# Predictions of a model fitted to DFT for real and hypothetical materials (not calculations)

At the ML-r²SCAN level, Rb4B9S9 (P-1, #2) shows a CBM effective mass of 1.91 m_e.
According to ML-r²SCAN, Hf3(CN2)F10 (C2/m, #12) has a CBM effective mass of 4.8 m_e.
According to ML-r2SCAN+rVV10, Rb2(N6HO4Br2)2(N6H2O4Br2)·6H2O (P-1, #2) has a CBM effective mass of 12.1 m_e.
According to ML-r2SCAN+rVV10, AlSiPS (P3m1) has a CBM effective mass of 0.52 m_e.
At the ML-r2SCAN+rVV10 level, Ba4P2O (I4mm, #107) shows a CBM effective mass of 0.34 m_e.
At the ML-r2SCAN+rVV10 level, La6TcCl10 (P1, #1) shows a CBM effective mass of 5.0 m_e.
According to ML-r2SCAN+rVV10, ZnSc2SSe3 (P1, #1) has a CBM effective mass of 0.63 m_e.
At the ML-r²SCAN level, KLiPdSe5 (P21/m, #11) shows a CBM effective mass of 0.80 m_e.